ML estimates for known or invented materials (not simulated directly)

Q: What does ML-r2SCAN+U give for FeMoF6 [R-3]?
A: The highest phonon frequency is 637 cm-1.

Task: estimate the ML-DFT (r2SCAN) result for Ag2MgBr8 [P21/c].
Answer: highest phonon frequency 282 cm-1

Q: What does ML-DFT (r2SCAN) give for FeSeS [Pmn21]?
A: The highest phonon frequency is 427 cm-1.

Q: What does ML-DFT (r2SCAN) give for SrVPO6 [C2/m]?
A: The highest phonon frequency is 1068 cm-1.